Surrogate-model predictions

| Compound | System | Method | Remark | Ε(-2/-3) − E_V [eV] |
|---|---|---|---|---|
| monoclinic HfO2 | Cu on Hf's site next to interstitial F | ML-predicted HSE06 | shallow levels aren't counted | 2.72 |